Machine-learning estimates, not calculations

Ru2Si(001) [Pnma]/ZnSiN2(100) [Pna21] by ML-predicted r2SCAN+rVV10 (remark: this method failed a lab check: work of separation) -> work of separation 2.35 J/m²
HfC(100) [Fm-3m]/IrO2(100) [P42/mnm] by ML-predicted r2SCAN+rVV10 -> work of separation 2.56 J/m²
Rh(111)/C-terminated W2C(110) (ζ-Fe2N structure) by ML-predicted r2SCAN+rVV10 (remark: this method has passed no lab check, and failed one on pairs that react) -> work of separation 4.03 J/m²
La(111) on B-ended MgB2(10−14) (aluminium diboride structure) by ML-predicted r2SCAN+rVV10 (remark: this method has passed no lab check, and failed one on pairs that react) -> work of separation 2.48 J/m²
Mg2Sn(110) [Fm-3m]/RbSmSe2(10-14) [R-3m] by ML-predicted r2SCAN+rVV10 -> work of separation 0.68 J/m²
NiSi2(110) [Fm-3m]/CaNb2O6(100) [Pbcn] by ML-predicted r2SCAN+rVV10 (remark: this method failed a lab check: work of separation) -> work of separation 0.46 J/m²
Pt3Ge(101) [I4/mcm]/Ge(100) [Fd-3m] by ML-predicted r2SCAN+rVV10 (remark: this method failed a lab check: work of separation) -> work of separation 2.45 J/m²
Bi4Se3(0001) [R-3m]/TaSb2(10-1) [C2/m] by ML-predicted r2SCAN+rVV10 -> work of separation 0.45 J/m²
P63/mcm Zr5Al3C(10-10) on R-3c Al2O3(01-12) by ML-predicted r2SCAN+rVV10 (remark: this method failed a lab check: work of separation) -> work of separation 1.47 J/m²
Sr(111)/AlF3(01−12) (rhombohedral trifluoride structure) by ML-predicted r2SCAN+rVV10 (remark: this method failed a lab check: a work of adhesion's change between two substrates) -> work of separation 0.9 J/m²
MgSe2(100) [Pa-3]/MgB4(101) [Pnma] by ML-predicted r2SCAN+rVV10 -> work of separation 1.88 J/m²
ZrGe2(010) [Cmcm]/ScB12(100) [Fm-3m] by ML-predicted r2SCAN+rVV10 -> work of separation 3.31 J/m²
Ni(001)/Ti-terminated Ti2SC(0001) (211 MAX structure) by ML-predicted r2SCAN+rVV10 (remark: this method has passed no lab check, and failed one on pairs that react) -> work of separation 5.14 J/m²
PtSe2(0001) [P-3m1]/InGaN2(010) [Pmc21] [wurtzite (10-10)] by ML-predicted r2SCAN+rVV10 (remark: this method failed a lab check: work of separation) -> work of separation 0.67 J/m²
F-43m GaSb(100) on R3m RbIO3(11-20) by ML-predicted r2SCAN+rVV10 -> work of separation 0.53 J/m²
NbN(100) [Fm-3m]/Ti3AlC(100) [Pm-3m] by ML-predicted r2SCAN+rVV10 -> work of separation 2.95 J/m²
GeO2(100) [P42/mnm]/Mg3Sb2(10-11) [P-3m1] by ML-predicted r2SCAN+rVV10 -> work of separation 0.88 J/m²
PdSb2(111) [Pa-3]/CaMg2Sb2(0001) [P-3m1] by ML-predicted r2SCAN+rVV10 (remark: this method failed a lab check: work of separation) -> work of separation 1.65 J/m²
HfS2(0001) [P-3m1]/SrS(100) [Fm-3m] by ML-predicted r2SCAN+rVV10 -> work of separation 0.36 J/m²
ScPdSb(100) [F-43m]/MgSb2O6(100) [P42/mnm] by ML-predicted r2SCAN+rVV10 -> work of separation 2.09 J/m²
Co(110) [Fm-3m]/CdCl2(0001) [R-3m] by ML-predicted r2SCAN+rVV10 (remark: this method failed a lab check: work of separation) -> work of separation 0.46 J/m²
Zr2Ni(211) [I4/mcm]/Ti2AlC(0001) [P63/mmc] by ML-predicted r2SCAN+rVV10 -> work of separation 3.87 J/m²
V6C5(0001) [P3112]/TiGe2(010) [Fddd] by ML-predicted r2SCAN+rVV10 -> work of separation 4 J/m²
Pn-3m Cu2O(110) on I-43m Li3NbO4(110) by ML-predicted r2SCAN+rVV10 -> work of separation 1.39 J/m²